Estimated by a model fitted to DFT

Task: estimate the estimated HSE06 result for the Ca_Hf-N_i complex in monoclinic HfO2 [P21/c].
Answer: neutral-state association energy 3.77 eV